Neural-network predictions for possibly hypothetical materials (not simulated directly)

compound; functional; remark; mass density [g/cm3]
amorphous Al52Si48 oxynitride with 6% N; ML-r2SCAN+rVV10; a learned potential made the glass; 2.71